# Approximate values from a learned model for possibly hypothetical materials

Calculations on Ag2GaAlS4 (I-4) with ML-r²SCAN with spin–orbit coupling yield a CB spin splitting of 0.0 meV. With ML-r²SCAN with spin–orbit coupling, we obtain for orthorhombic Na5 O6 Rb7 (Amm2) a CB spin splitting of 0.0 meV. With ML-r²SCAN with spin–orbit coupling, we obtain for rhombohedral As2 Mg1 Te4 (R-3m) a CB spin splitting of 0.0 meV. With ML-r²SCAN with spin–orbit coupling, we obtain for monoclinic Bi1 Ga1 O6 Sr1 Ti1 (Pm) a CB spin splitting of 11.7 meV. With ML-r²SCAN with spin–orbit coupling, we obtain for NaSrIrH6 (F-43m) a CB spin splitting of 0.0 meV. With ML-r²SCAN with spin–orbit coupling, we obtain for monoclinic Ca2 K4 P4 Sn1 (Cc) a CB spin splitting of 0.0 meV. With ML-r²SCAN with spin–orbit coupling, we obtain for BaPo2B32SbSe33 (Ccc2) a CB spin splitting of 0.3 meV. Calculations on Mg3Te2I2 (C2/m) with ML-r²SCAN with spin–orbit coupling yield a CB spin splitting of 0.0 meV. With ML-r²SCAN with spin–orbit coupling, we obtain for triclinic C12H10Bi2O7S2Zn2 (P-1) a CB spin splitting of 0.0 meV. With ML-r²SCAN with spin–orbit coupling, we obtain for triclinic Ba4 Cs2 Ga2 Np1 O14 Sc2 (P-1) a CB spin splitting of 0.0 meV. Calculations on trigonal H2 O6 P2 Pa1 (P-3m1) with ML-r²SCAN with spin–orbit coupling yield a CB spin splitting of 0.0 meV. With ML-r²SCAN with spin–orbit coupling, we obtain for monoclinic As1 Mg2 O3 S3 V1 (C2/m) a CB spin splitting of 0.0 meV. With ML-r²SCAN with spin–orbit coupling, we obtain for cubic Ba2 H6 V1 (Fm-3m) a CB spin splitting of 0.0 meV. Calculations on K5RbInAu3Br12 (R-3) with ML-r²SCAN with spin–orbit coupling yield a CB spin splitting of 0.0 meV. Calculations on tetragonal H1 Na1 Sb1 Y1 (P-4) with ML-r²SCAN with spin–orbit coupling yield a CB spin splitting of 0.1 meV. With ML-r²SCAN with spin–orbit coupling, we obtain for triclinic Ge6 H13 In1 O3 (P1) a CB spin splitting of 2.8 meV. With ML-r²SCAN with spin–orbit coupling, we obtain for tetragonal Cu1 F2 O2 Sb1 Se2 (P4mm) a CB spin splitting of 0.3 meV. Calculations on triclinic H18 N2 O2 Te10 (P-1) with ML-r²SCAN with spin–orbit coupling yield a CB spin splitting of 0.0 meV. Calculations on rhombohedral Mg1 O6 Pt1 Y2 (R3) with ML-r²SCAN with spin–orbit coupling yield a CB spin splitting of 12.8 meV. With ML-r²SCAN with spin–orbit coupling, we obtain for rhombohedral Br6 K1 Pr1 Tl2 (R-3) a CB spin splitting of 0.0 meV. Calculations on triclinic C20H14ClNO4 (P-1) with ML-r²SCAN with spin–orbit coupling yield a CB spin splitting of 0.0 meV. With ML-r²SCAN with spin–orbit coupling, we obtain for triclinic C7H11Cl3O (P-1) a CB spin splitting of 0.0 meV. Calculations on monoclinic Be4 N4 Zr1 (P2/c) with ML-r²SCAN with spin–orbit coupling yield a CB spin splitting of 0.0 meV. Calculations on monoclinic Ca11 Cd6 Sb12 (C2/m) with ML-r²SCAN with spin–orbit coupling yield a CB spin splitting of 0.0 meV. With ML-r²SCAN with spin–orbit coupling, we obtain for Ga3Cu3Sb3Se10 (Pmmm) a CB spin splitting of 0.0 meV. Calculations on monoclinic As1 Ga2 In1 S3 (Cm) with ML-r²SCAN with spin–orbit coupling yield a CB spin splitting of 0.1 meV. Calculations on monoclinic O5 Sr2 Te1 (C2/m) with ML-r²SCAN with spin–orbit coupling yield a CB spin splitting of 0.0 meV. With ML-r²SCAN with spin–orbit coupling, we obtain for monoclinic Br1 H1 I1 Tl1 (Cm) a CB spin splitting of 74.3 meV. Calculations on MgZr(AsO4)2 (I-4m2) with ML-r²SCAN with spin–orbit coupling yield a CB spin splitting of 0.0 meV. Calculations on ZnRbVO4 (Pnma) with ML-r²SCAN with spin–orbit coupling yield a CB spin splitting of 0.0 meV. With ML-r²SCAN with spin–orbit coupling, we obtain for tetragonal As2 Se8 V1 (P-4n2) a CB spin splitting of 0.4 meV. With ML-r²SCAN with spin–orbit coupling, we obtain for cubic Nd2 O12 Si3 Sr3 (Ia-3d) a CB spin splitting of 0.0 meV.